Crystal & Symmetry & Case & Method & Work function [eV] \\
\hline
SrZr3N4 & R-3m & (01-15) surface & ML-DFT-r2SCAN & 2.30 \\